A fitted model's guesses for materials that may not exist (not first-principles results).

Task: estimate the ML-r²SCAN result for Hf4MnVGaRu7 in R3m, rhombohedral.
Answer: shear modulus G 103 GPa

Q: What does ML-r²SCAN give for Zr0.53Hf0.21Ca0.18Cu0.08 glass (remark: a learned potential made the glass; the modulus is about 15% above a fully relaxed glass's)?
A: The modulus of elasticity is 48.8 GPa.

Q: What does ML-r²SCAN give for amorphous SiO2/HfO2 with an oxide layer of 75% Y and 25% Ti (remark: a learned potential made the glass; this method failed a lab check; the HfO2 is largely crystalline)?
A: The Vth change is -0.276 V.

Q: What does ML-r2SCAN with hybrid band edges give for GaN covered by a-Dy0.7Sm0.3O1.5 (remark: a learned potential made the glass; this method failed a lab check; 4f levels left out)?
A: The conduction-edge offset (barrier for electrons) is 1.24 eV.

Q: What does ML-r²SCAN give for CsNaAg2Te2 in C2/m, monoclinic?
A: The r2SCAN-calculated ε_inf is 6.24.

Q: What does ML-r²SCAN give for TlTi2OTe2 in P4/mmm, tetragonal?
A: The enthalpy of formation is -1.39 eV atom⁻¹.

Task: estimate the ML-r²SCAN result for a dilute Mn solute in Ca in Im-3m.
Answer: enthalpy of solution from the pure element 0.73 eV

Task: estimate the ML model of a learned potential result for amorphous Mg96La4 oxynitride with 35% N.
Answer: mass per unit volume 3.12 g/cc

Q: What does ML-r²SCAN give for Nb20Al5C6N9 in P1, triclinic?
A: The electrical resistivity at 300 K is 81 μΩ-cm.

Q: What does ML-r2SCAN+rVV10 give for amorphous Zr58Ti35Fe7 oxide (remark: a learned potential made the glass)?
A: The density (d) is 4.99 g/cc.

Q: What does ML-HSE06 with spin–orbit coupling give for the interface of Ga0.1875Al0.8125N with In0.25Al0.5Ga0.25N (substrate: GaN(0001)) (remark: this method failed a lab check)?
A: The conduction band offset (In0.25Al0.5Ga0.25N relative to Al0.8125Ga0.1875N) is -1.17 eV.

Q: What does ML-r²SCAN give for LiCaAs3O9 in P-1, triclinic?
A: The total (electronic + ionic) dielectric constant is 8.4.

Task: estimate the ML-r2SCAN and r2SCAN+rVV10 result for NaCu3Te2 in R-3m.
Answer: ε∞ 10.1

Q: What does ML-r2SCAN+rVV10 give for P2TeSe2 in Pc (at 300 K)?
A: The isotope-pure lattice thermal conductivity (LTC) is 1.14 W/(m·K).

Task: estimate the ML model of the study of adsorption in HSE06 (starting from r2SCAN's structures) result for Sr6MnSb2O15 (01-12) in P-3m1, trigonal.
Answer: HSE06 adsorption energy of CO -1.23 eV

Q: What does ML-r2SCAN with HSE06 band edges give for SnP3 on Ga2AsSb(001) (remark: this method failed a lab check)?
A: The Schottky barrier height for electrons is 0.07 eV.

Task: estimate the ML-r2SCAN+U result for TlCa2InO5 (40-1) in C2/c, monoclinic.
Answer: surface energy σ 1.01 J/m2

Task: estimate the ML-r2SCAN+rVV10 result for a Mg(0001)/ZnGa2O4(111) junction, fit 2 (remark: this method failed a lab check).
Answer: interface separation energy 2.58 J/m2

Task: estimate the ML-r2SCAN with HSE06's shift result for amorphous Sb0.5Te0.37P0.13 (remark: a learned potential made the glass; this method failed a lab check).
Answer: estimated Tauc optical gap 0.39 eV

Task: estimate the ML-PBEsol with spin–orbit coupling result for LaPtIn in P-62m, hexagonal.
Answer: electrical resistivity at 300 K 69 μΩ-cm

Task: estimate the ML-DD-RSH-CAM result for O vacancy in Ra2OsO5(OH) in Cm (remark: further charges may be stable).
Answer: charge-state transition level (0/+) referenced to the VBM 1.98 eV

Task: estimate the ML-r²SCAN result for Rh6IrPd in C2/m.
Answer: enthalpy of formation 0.04 eV atom⁻¹

Task: estimate the ML-r2SCAN+rVV10 result for an Ag(110) contact to single-layer WSe2.
Answer: work per unit area to rigidly separate the interface 0.69 J/m2

Q: What does ML-r²SCAN give for Fr8CsLa4Tl3F24 in C2/c, monoclinic?
A: The hole mass is 4.1 mₑ.

Q: What does ML-HSE give for InGaAs2 (001) in I-42d, tetragonal (from the bulk band edges)?
A: The ionisation energy is 5.02 eV.

Task: estimate the ML-GW (G0W0 from r2SCAN) result for YUO4 in R-3m, rhombohedral.
Answer: estimated bandgap 1.93 eV

Task: estimate the ML-r²SCAN result for SrLa2ZnO5 in I4/mcm, tetragonal (temperature: 300).
Answer: lattice contribution to the thermal conductivity at room temperature (directional average, single isotope per element, r2SCAN + BTE) 2.17 W/(m·K)

Q: What does ML-r2SCAN+rVV10 give for Ba(N3)2 in P21/m, monoclinic?
A: The electron effective mass m* is 1.47 mₑ.

Task: estimate the ML-HSE result for Sr on the La site in SrLaAl3O7 in Cmm2, orthorhombic (remark: further charges may be stable).
Answer: charge-state transition level (0/+) referenced to the VBM 0.19 eV

Task: estimate the ML-HSE result for Ra2Ti3W4O18 in Pmc21, orthorhombic.
Answer: estimated bandgap 0.49 eV

Task: estimate the ML-r²SCAN result for PdRh6Zn5 in Immm, orthorhombic.
Answer: shear modulus G 75 GPa

Q: What does ML-r2SCAN on a learned potential's paths give for Ag interstitial migration in Ag2ZnGeSe4 in Pmn21, orthorhombic (ion charge: 1, path: the easiest)?
A: The diffusion barrier is 0.19 eV.